Compound & Space group & Functional & Result \\
\hline
Ba₂Pb₂NpSe₅ & C2/m & ML-r2SCAN+rVV10 & phonon free energy at 298 K -66 meV per atom \\
GaAs0.875P0.125/CdS0.8125Se0.0625Te0.125 on InP(001) & - & ML-HSE06 with spin–orbit coupling & estimated bandgap of GaAs₀.₈₇₅P₀.₁₂₅ 0.8 eV \\
CoPdCuSc & I4̄m2 & ML-r²SCAN & resistivity × MFP, worst axis 24 ×10⁻¹⁶ Ω m² \\
Ba₂TaVO₆ & I4/mmm & ML-r2SCAN+U & arithmetic mean of the phonon frequencies 312 cm^-1 \\